ML estimates for real and hypothetical materials (not simulated directly).

- TaSbO4 (space group C2/c): ML-r2SCAN (remark: without LO-TO splitting) top optical phonon 861 cm⁻¹
- amorphous Si27.5Mg11.8O48.6N12.1: ML-r2SCAN (remark: a learned potential made the glass) predicted gap with tail states 3.60 eV